Machine-learning estimates, not calculations

orthorhombic CaAg (001) covered by hcp Lu (10-10) / surrogate r2SCAN+rVV10 / work of separation: 1.83 J/m²
orthorhombic BaZnOS (110) covered by rhombohedral BaGeF₆ (11-20) / surrogate r2SCAN+rVV10 / work of separation: 0.42 J/m²
berlinite-type AlPO₄ (10−12) covered by CoAl (110) / surrogate r2SCAN+rVV10 (remark: this method failed a lab check: a work of adhesion's change between two substrates) / work of separation: 0.78 J/m²
Fm-3m ThSe(100) on Cmcm VB(010) / surrogate r2SCAN+rVV10 / work of separation: 2.58 J/m²
Pm-3m Sc3InN(100) on P4/mmm NbRu(101) / surrogate r2SCAN+rVV10 / work of separation: 3.68 J/m²
I-42d CdSnAs2(110) on Pnma Ca2Si(011) / surrogate r2SCAN+rVV10 / work of separation: 1.4 J/m²
trigonal Nd₂O₂Se (0001) covered by cubic CdS (111)B / surrogate r2SCAN+rVV10 / work of separation: 0.82 J/m²
orthorhombic Ag₂BaSnSe₄ (010) covered by tetragonal VNi₃ (112) / surrogate r2SCAN+rVV10 (remark: this method failed a lab check: work of separation) / work of separation: 1.93 J/m²
fluorite CaF₂ (110) covered by cubic Na₂S (110) / surrogate r2SCAN+rVV10 / work of separation: 0.6 J/m²
Si-terminated A15-type Mo₃Si (110) covered by Cr (110) / surrogate r2SCAN+rVV10 (remark: this method has passed no lab check, and failed one on pairs that react) / work of separation: 4.29 J/m²
orthorhombic ThS₂ (001) covered by CsCl-type TbZn (100) / surrogate r2SCAN+rVV10 (remark: this method failed a lab check: work of separation) / work of separation: 2.28 J/m²
cubic MgRh₂O₄ (100) covered by cubic Fe₃O₄ (100) / surrogate r2SCAN+rVV10 (remark: this method failed a lab check: work of separation) / work of separation: 3.78 J/m²
cubic Fe₃O₄ (100) covered by cubic Cu₃Au (100) / surrogate r2SCAN+rVV10 / work of separation: 1.72 J/m²
tetragonal CrO₂ (100) covered by cubic NbO (100) / surrogate r2SCAN+rVV10 / work of separation: 3.54 J/m²
rhombohedral KTbS₂ (10-14) covered by TaN (10-11) [P-6m2] / surrogate r2SCAN+rVV10 (remark: this method failed a lab check: work of separation) / work of separation: 1.98 J/m²
A15 Nb₃Te (100) covered by hexagonal BaAg₅ (11-21) / surrogate r2SCAN+rVV10 / work of separation: 2.15 J/m²
Chevrel-phase Mo₃Te₄ (10-11) covered by hcp Lu (0001) / surrogate r2SCAN+rVV10 / work of separation: 2.38 J/m²
P63/mmc GaS(0001) on R-3m Bi2Se3(0001) / surrogate r2SCAN+rVV10 / work of separation: 0.21 J/m²
cubic BAs (111)B covered by cubic SrF₂ (111) / surrogate r2SCAN+rVV10 / work of separation: 0.33 J/m²
InSe (0001) [P6₃/mmc] covered by orthorhombic Ru₄Si₃ (001) / surrogate r2SCAN+rVV10 (remark: this method failed a lab check: work of separation) / work of separation: 0.76 J/m²
cubic BaZrO₃ (110) covered by tetragonal BaMoO₄ (101) / surrogate r2SCAN+rVV10 / work of separation: 0.85 J/m²
cubic ZrIr₃ (110) covered by monoclinic NbAs₂ (001) / surrogate r2SCAN+rVV10 / work of separation: 4.36 J/m²
cubic InP (110) covered by orthorhombic MgB₇ (010) / surrogate r2SCAN+rVV10 / work of separation: 2.66 J/m²
zircon-type HfSiO₄ (101) covered by Be (0001) / surrogate r2SCAN+rVV10 (remark: this method failed a lab check: a work of adhesion's change between two substrates) / work of separation: 0.99 J/m²